Machine-learning estimates, not calculations

1. Fd-3m LiGa(100) on Fd-3m LuRh2(110): ML-r²SCAN+rVV10 ideal work of separation (W_sep) 3.1 J/m2
2. P4/nmm CaHCl (001) with a Pm3̄m NbO (100) overlayer: ML-r²SCAN+rVV10 (remark: this method failed a lab check: work of separation) ideal work of separation (W_sep) 0.5 J/m2
3. I4̄2d SiO₂ (001) with a P4̄2₁m AgYTe₂ (001) overlayer: ML-r²SCAN+rVV10 ideal work of separation (W_sep) 1.6 J/m2
4. I4₁/amd YSi₂ (001) with a Cmcm Pd₃Te₂ (010) overlayer: ML-r²SCAN+rVV10 ideal work of separation (W_sep) 2.6 J/m2
5. R-3 CaSnO3(0001) on Ibam SiS2(100): ML-r²SCAN+rVV10 ideal work of separation (W_sep) 0.2 J/m2
6. P63/mmc WB2(0001) on P6/mmm YSi2(10-11): ML-r²SCAN+rVV10 ideal work of separation (W_sep) 3.9 J/m2
7. Pnma NaMgF₃ (010) with a Pm3̄m Fe₄N (110) overlayer: ML-r²SCAN+rVV10 (remark: this method failed a lab check: work of separation) ideal work of separation (W_sep) 0.9 J/m2
8. Pnnm Zr₂Se (100) with a Fm3̄m Pt (111) overlayer: ML-r²SCAN+rVV10 ideal work of separation (W_sep) 3.5 J/m2
9. P6₃/mmc PtSb (101̄1) with a Pnnm NiSb₂ (101) overlayer: ML-r²SCAN+rVV10 ideal work of separation (W_sep) 1.7 J/m2
10. I4/mmm SrGa₄ (112) with a Fm3̄m TaN (100) overlayer: ML-r²SCAN+rVV10 ideal work of separation (W_sep) 1.6 J/m2
11. Pnma YF₃ (101) with a Fm3̄m Ir₂P (111) overlayer: ML-r²SCAN+rVV10 (remark: this method failed a lab check: work of separation) ideal work of separation (W_sep) 0.4 J/m2
12. I4/mmm NbPd3(101) on I-42d CuGaTe2(110): ML-r²SCAN+rVV10 (remark: this method failed a lab check: work of separation) ideal work of separation (W_sep) 2.5 J/m2
13. Pnma SrNbO₃ (100) with a Cmcm NiB (110) overlayer: ML-r²SCAN+rVV10 ideal work of separation (W_sep) 3 J/m2
14. P63/mmc Re(0001) on C2/m CuNbO3(021): ML-r²SCAN+rVV10 (remark: this method failed a lab check: work of separation) ideal work of separation (W_sep) 1.5 J/m2
15. F4̄3m GaN (111)A with a P3̄m1 Hf₂N₂S (0001) overlayer: ML-r²SCAN+rVV10 ideal work of separation (W_sep) 3.4 J/m2
16. I4/mmm In (101) with a Fm3̄m Ca (111) overlayer: ML-r²SCAN+rVV10 ideal work of separation (W_sep) 1.6 J/m2
17. I4₁/amd Mo₂N (001) with a Pm3̄m ThRh₃ (100) overlayer: ML-r²SCAN+rVV10 ideal work of separation (W_sep) 4.6 J/m2
18. I4/mcm Ni₂B (101) with an I4/mcm V₅Si₃ (110) overlayer: ML-r²SCAN+rVV10 ideal work of separation (W_sep) 5.1 J/m2
19. P312 SrGeTeO₆ (112̄0) with a Cmcm KCuO₂ (010) overlayer: ML-r²SCAN+rVV10 ideal work of separation (W_sep) 0.4 J/m2
20. F4̄3m BeS (111)A with a R3̄m Pt₃Te₄ (0001) overlayer: ML-r²SCAN+rVV10 (remark: this method failed a lab check: work of separation) ideal work of separation (W_sep) 0.4 J/m2
21. P42/nmc HgI2(001) on P63/m Si3N4(11-20): ML-r²SCAN+rVV10 ideal work of separation (W_sep) 0.5 J/m2
22. P4₂/mnm GeO₂ (110) with an I4/mmm SrGa₄ (103) overlayer: ML-r²SCAN+rVV10 (remark: this method failed a lab check: work of separation) ideal work of separation (W_sep) 1.1 J/m2
23. Fm3̄m NaF (100) with a P3̄m1 Co₂AlSi₂ (112̄0) overlayer: ML-r²SCAN+rVV10 (remark: this method failed a lab check: work of separation) ideal work of separation (W_sep) 0.4 J/m2
24. Pmmn Ag₃Sn (100) with a P6/mmm YCu₅ (101̄0) overlayer: ML-r²SCAN+rVV10 ideal work of separation (W_sep) 2.2 J/m2
25. P63/mmc V2GaC(0001) on P-3m1 CaMg2As2(10-11): ML-r²SCAN+rVV10 (remark: this method failed a lab check: work of separation) ideal work of separation (W_sep) 2 J/m2
26. P2₁2₁2 Pd₇Se₄ (110) with a P2₁3 CoSi (111) overlayer: ML-r²SCAN+rVV10 ideal work of separation (W_sep) 3 J/m2
27. Be (0001)/La-terminated La₂SiO₅ (010) interface: ML-r²SCAN+rVV10 (remark: this method failed a lab check: a work of adhesion's change between two substrates) separation work 0.9 J/m2
28. Immm V3B4(001) on Cmc21 Cs2S3(110): ML-r²SCAN+rVV10 (remark: this method failed a lab check: work of separation) ideal work of separation (W_sep) 1.2 J/m2
29. Pm3̄m YPt₃ (110) with an I4/mcm Ni₂B (101) overlayer: ML-r²SCAN+rVV10 ideal work of separation (W_sep) 4.1 J/m2
30. R3̄m MgCN₂ (011̄2) with a P3̄m1 PtTe₂ (0001) overlayer: ML-r²SCAN+rVV10 (remark: this method failed a lab check: work of separation) ideal work of separation (W_sep) 0.3 J/m2
31. Pm-3m LaPb3(100) on Cmcm TlI(001): ML-r²SCAN+rVV10 (remark: this method failed a lab check: work of separation) ideal work of separation (W_sep) 0.7 J/m2
32. Pnma CaSc₂O₄ (100) with a Pm3̄m ThRh₃ (100) overlayer: ML-r²SCAN+rVV10 (remark: this method failed a lab check: work of separation) ideal work of separation (W_sep) 1.2 J/m2